Estimates, from a fitted model

# ML-estimated band gap [eV]; ML-estimated formation enthalpy [eV/atom]; ML-estimated Debye temperature [kelvins]; ML-estimated bulk modulus B [GPa]
InGa0.6Al0.4CuS3.5, 1.97 -0.81 290 62
Ta0.06Nb0.94O2, 0.54 -2.79 570 227
LuFeS3, 0.79 -1.41 270 69
SCuSi, 1.63 -0.34 390 76
GdBSb1.8Ta0.2O8, 3.74 -2.44 400 117
CsNb3(SeO6)2, 3.48 -2.16 320 56
Cu0.78In0.03Al0.97Se2, 2.54 -0.83 270 68
Hg0.97Cd0.03S, 1.49 -0.27 150 35.9
Si0.7C13.3H10, 2.42 0.08 290 9.4
Y3Ga0.8Sb0.2S6, 2.57 -1.97 310 72
K2MoSe4, 1.76 -0.87 150 14.9
CaFe6S4O22, 2.40 -1.76 490 83
K2CoLi8Se2O12, 3.40 -1.85 440 52
Ge0.8In2Sn0.2Te4, 0.80 -0.33 160 26.5
NaErSe1.8S0.2, 3.07 -1.92 250 44.1
Zn0.5Co2.5O4, 1.71 -1.39 540 230
Pr0.21Lu0.79VO4, 3.56 -3.13 400 133
Pb0.25Sr0.75BrF, 4.88 -2.95 220 45.3
Na1.2Li0.8O [Fm-3m], 4.64 -1.68 610 62
BaTa3SiH12N11, 3.09 -0.62 360 53
Pr0.02La0.98Zn3P3, 0.37 -0.74 350 72
Cs3Ce4AuBr18, 2.91 -1.99 120 13.8
Fe3BTeO9, 2.26 -1.74 520 173
AgAsS1.9Se0.1 [C2/c], 1.97 -0.17 190 29.9